Estimates from a network trained on simulations:

formula & method & remark & E_form [eV atom⁻¹] \\
\hline
amorphous P72B28 at 2.273 g/cm³ & ML-r2SCAN+rVV10 & a learned potential made the glass & 0.09 \\
amorphous Hf57La37Y6 oxynitride with 38% N & ML-r2SCAN+rVV10 & a learned potential made the glass & -2.93 \\
a-Sn0.57La0.26As0.17 & ML-r2SCAN+rVV10 & a learned potential made the glass & -0.48 \\
melt-quenched amorphous Ge0.29Si0.09Sb0.62 & ML-r2SCAN+rVV10 & a learned potential made the glass & 0.17 \\
melt-quenched amorphous Al0.8Y0.12B0.08O1.5 & ML-r2SCAN+rVV10 & a learned potential made the glass & -3.26 \\
amorphous Si88H12 at 1.725 g/cm³ & ML-r2SCAN+rVV10 & a learned potential made the glass & 0.34 \\
melt-quenched amorphous Si0.13Sb0.31Te0.09Se0.47 & ML-r2SCAN+rVV10 & a learned potential made the glass & -0.20 \\
melt-quenched amorphous magnesium calcium boron oxynitride (Ca/(Mg+Ca+B) = 0.06, B/(Mg+Ca+B) = 0.03, N/(N+O) = 0.13) & ML-r2SCAN+rVV10 & a learned potential made the glass & -2.50 \\
melt-quenched amorphous In0.7Ga0.23Sn0.07Ox & ML-r2SCAN+rVV10 & a learned potential made the glass & -1.83 \\
melt-quenched amorphous hafnium yttrium oxynitride (Y/(Hf+Y) = 0.46, N/(N+O) = 0.5) & ML-r2SCAN+rVV10 & a learned potential made the glass & -2.73 \\
melt-quenched amorphous As0.44Te0.45Se0.11 & ML-r2SCAN+rVV10 & a learned potential made the glass & 0.10 \\
amorphous Fe48Pb32Si20 oxide & ML-r2SCAN+rVV10 & a learned potential made the glass & -2.14 \\